Values estimated by a neural network for materials that may not exist (not simulated directly).

[ML-r²SCAN+rVV10 with HSE06 band edges] Cr2AlC(0001) [P6_3/mmc] contact on BaS(100) [Fm-3m] (remark: this method failed a lab check): n-SBH = 0.2 eV
[ML-r²SCAN+rVV10 with HSE06 band edges] TiAl(101) [P4/mmm] contact on GeO2(100) [P4_2/mnm], fit 2 (remark: this method failed a lab check): n-SBH = -0.2 eV
[ML-DFT-r2SCAN] Ta3CoAl2C (Fd-3m): formation energy = -0.6 eV per atom
[an ML model of the study of a defect (r²SCAN, against HSE06's band edges)] IrAs2 (P21/c), interstitial H (remark: further charges may be stable): defect formation energy for a midgap Fermi level, minimized over the allowed atomic chemical potentials = 1.7 eV
[ML-r²SCAN+rVV10 with HSE06 band edges] FeNi3(111) [Pm-3m] contact on PtF4(100) [Fdd2] (remark: this method failed a lab check): n-SBH = 1.5 eV
[ML-DFT-r2SCAN] fcc strontium, Al as a dilute alloying solute: solution energy referenced to the solute's elemental chemical potential = 0.2 eV
[an ML model of a learned potential] amorphous Si32As38S30: mass density ρm = 2.9 g/cc
[ML-r²SCAN with HSE06 band edges] AgCuCdSiS4 (I-4), Li on Cd's site (remark: further charges may be stable): (0/-1) charge transition level above the VBM = 0.1 eV
[ML-DFT-r2SCAN] amorphous Hf85Fe10Sc5 oxynitride with 17% N (remark: a learned potential made the glass): low-frequency dielectric constant = 21
[ML-DFT-r2SCAN] Fe3NiP3 (P4/m, #83): formation energy = -0.3 eV per atom
[ML-DFT-HSE06] BaP2Th (01-18) surface (R-3m, #166), from the bulk band edges: ionisation energy = 3.9 eV
[ML-r²SCAN+U+rVV10] Cl7KO2W2 (C2/c, #15): hole mass = 10 m0
[ML-r²SCAN+rVV10] C26H32N4NiO4P2S4 (P-1, #2): shear modulus G = 6 GPa
[ML-DFT-r2SCAN] HfMn2Sn (P4/mmm, #123), neutral Mn monovacancy (V_Mn), Mn-rich regime: formation energy E_f = 0.8 eV
[ML-r²SCAN+U] CdF12V2 (P2_1, #4): shear modulus G = 9 GPa
[ML-r²SCAN with HSE06 band edges] Cu2CaGeSe3S (Cm), Ca vacancy (remark: further charges may be stable): (0/-1) charge transition level above the VBM = 0.1 eV